Q: What does ML-r2SCAN give for ZrRuGa₂ [Fm3̄m]?
A: The interband ε2 (3 eV) is 16.2.

Task: estimate the ML-r²SCAN+rVV10 result for SrAg2SnSb2 [C2/m].
Answer: interband ε2 (3 eV) 17.0

Q: What does ML-r2SCAN give for LaRuAl₄Si₂ [P4/mmm]?
A: The interband ε2 (3 eV) is 15.9.

Q: What does ML-r2SCAN give for Nb12CrAl5C6 [P-62m]?
A: The interband ε2 (3 eV) is 17.4.

Task: estimate the ML-r2SCAN result for LaNi₂RhGa₄ [R3̄m].
Answer: interband ε2 (3 eV) 10.7

Task: estimate the ML-r2SCAN result for Cu₇InZn₂ [I4/mmm].
Answer: interband ε2 (3 eV) 8.2

Q: What does ML-r2SCAN give for Ba₃Mg₂Al₂Ga₂ [I4/mmm]?
A: The interband ε2 (3 eV) is 11.8.

Q: What does ML-r2SCAN give for Ba₂PdPt₄La₃ [P4̄m2]?
A: The interband ε2 (3 eV) is 11.7.